At the ML-r2SCAN with HSE06 band edges level, the point defect Al_Sc in scandium aluminum tungsten oxide ScAlWO6 (P-31c) (remark: further charges may be stable) shows a transition level above valence band (+1/0) of 0.87 eV.
At the ML-r2SCAN with HSE06 band edges level, the point defect P_Si in Ag4SiO4 (P42/n) (remark: further charges may be stable) shows a transition level above valence band (+1/0) of 1.72 eV.
At the ML-r2SCAN with HSE06 band edges level, the point defect O_i in Ca4TlO(BO3)3 (Cm) (remark: further charges may be stable) shows a transition level above valence band (+1/0) of 0.85 eV.
According to ML-HSE06 hybrid DFT, the point defect V_O in Sr2GeO4 (Pbam) (remark: further charges may be stable) has a transition level above valence band (+1/0) of 3.30 eV.
According to ML-r2SCAN with HSE06 band edges, the point defect Y_i in spinel Y2MgTe4 (remark: further charges may be stable) has a transition level above valence band (+1/0) of 1.36 eV.
According to ML-HSE06 hybrid DFT, Tm on Ga's site in Cu2ScGaO4 (P-3m1) (remark: further charges may be stable; 4f levels left out) has a transition level above valence band (+1/0) of 0.01 eV.
According to ML-r2SCAN with HSE06 band edges, the point defect Si_Al in barium aluminum oxide Ba3Al4O9 (P-1) (remark: further charges may be stable) has a transition level above valence band (+1/0) of 5.18 eV.
At the ML-HSE06 hybrid DFT level, the point defect S_Ga in gallium tin sulfide Ga2SnS (I-42d) (remark: further charges may be stable) shows a transition level above valence band (+1/0) of 0.13 eV.
At the ML-r2SCAN with HSE06 band edges level, F on O's site in K2TiO3 (Cmcm) (remark: further charges may be stable) shows a transition level above valence band (+1/0) of 4.21 eV.
According to ML-DD-RSH-CAM, the point defect Y_Ca in PbCl2-type CaF2 (remark: further charges may be stable) has a transition level above valence band (+1/0) of 8.97 eV.
At the ML-r2SCAN with HSE06 band edges level, the point defect V_O in calcium nickel oxide Ca3NiO4 (Pm-3m) (remark: further charges may be stable) shows a transition level above valence band (+1/0) of 2.79 eV.
At the ML-HSE06 hybrid DFT level, the point defect Si_i in Ni2SiO4 spinel (remark: further charges may be stable) shows a transition level above valence band (+1/0) of 3.63 eV.
According to ML-HSE06 hybrid DFT, the point defect F_S in barium titanium sulfide Ba3TiS5 (I4/mcm) (remark: further charges may be stable) has a transition level above valence band (+1/0) of 2.13 eV.
At the ML-HSE06 hybrid DFT level, S on O's site in Al2TiO5 (Cmcm) (remark: further charges may be stable) shows a transition level above valence band (+1/0) of 1.62 eV.
According to ML-r2SCAN with HSE06 band edges, Pt on Sn's site in ZnSnP2 (I-42d) (remark: further charges may be stable) has a transition level above valence band (+1/0) of 0.31 eV.
At the ML-r2SCAN+rVV10 with HSE06 band edges level, N on S's site in InSiS3 (C2/m) (remark: further charges may be stable) shows a transition level above valence band (+1/0) of 0.40 eV.
At the ML-HSE06 hybrid DFT level, W on V's site in V2O3(SeO3)2 (P21/c) (remark: further charges may be stable) shows a transition level above valence band (+1/0) of 2.34 eV.
At the ML-HSE06 hybrid DFT level, In on Cd's site in Ag2CdGeTe2Se2 (C2) (remark: further charges may be stable) shows a transition level above valence band (+1/0) of 0.79 eV.
At the ML-r2SCAN+rVV10 with HSE06 band edges level, the point defect V_H in C12H12CdCl2N2O2 (P-1) (remark: further charges may be stable) shows a transition level above valence band (+1/0) of 2.25 eV.
At the ML-r2SCAN with HSE06 band edges level, Nd on Ag's site in AgGaO2 (R-3m) (remark: further charges may be stable; 4f levels left out) shows a transition level above valence band (+1/0) of 2.00 eV.
According to ML-HSE06 hybrid DFT, the point defect Se_O in barium platinum titanium oxide Ba4PtTi2O10 (Cmce) (remark: further charges may be stable) has a transition level above valence band (+1/0) of 1.01 eV.
At the ML-r2SCAN with HSE06 band edges level, Al on H's site in Na5H7S4O18 (P-1) (remark: further charges may be stable) shows a transition level above valence band (+1/0) of 3.42 eV.
At the ML-r2SCAN+rVV10 with HSE06 band edges level, the point defect Ho_Hg in mercury cadmium telluride HgCdTe2 (P-4m2) (remark: further charges may be stable; 4f levels left out) shows a transition level above valence band (+1/0) of 0.69 eV.
According to ML-r2SCAN+rVV10 with HSE06 band edges, the point defect Sn_Bi in lanthanum bismuth selenide LaBi3Se6 (P21/m) (remark: further charges may be stable) has a transition level above valence band (+1/0) of 0.55 eV.
According to ML-r2SCAN+rVV10 with HSE06 band edges, the point defect F_O in lead oxide PbO (P4/nmm) (remark: further charges may be stable) has a transition level above valence band (+1/0) of 1.90 eV.
According to ML-DD-RSH-CAM, the point defect Nb_Ce in CeAcN2I (P21/m) (remark: further charges may be stable) has a transition level above valence band (+1/0) of 2.14 eV.
According to ML-HSE06 hybrid DFT, the point defect Hf_Sr in Sr6SeS5 (C2/m) (remark: further charges may be stable) has a transition level above valence band (+1/0) of 3.20 eV.
At the ML-r2SCAN with HSE06 band edges level, the point defect Ga_S in Rb6Ga2Sb2S9 (P-1) (remark: further charges may be stable) shows a transition level above valence band (+1/0) of 1.64 eV.
According to ML-DD-RSH-CAM, interstitial C in C (Pnnm) (remark: further charges may be stable) has a transition level above valence band (+1/0) of 2.01 eV.
According to ML-HSE06 hybrid DFT, the point defect F_O in vanadium oxide V2O5 (Cmcm) (remark: further charges may be stable) has a transition level above valence band (+1/0) of 2.41 eV.
At the ML-r2SCAN with HSE06 band edges level, As vacancy in Li2ThAs2 (P-3m1) (remark: further charges may be stable) shows a transition level above valence band (+1/0) of 1.46 eV.
At the ML-DD-RSH-CAM level, the point defect V_O in Cd3ZrSi2O9 (P21/c) (remark: further charges may be stable) shows a transition level above valence band (+1/0) of 4.58 eV.